# Surrogate-model predictions for real and hypothetical materials

With ML-r2SCAN+rVV10, we obtain for C11H19N4O4P (P-1) a CBM effective mass of 8.8 m_e.
Calculations on C10H14GeN6O4 (C2/c) with ML-r2SCAN+rVV10 yield a CBM effective mass of 6.4 m_e.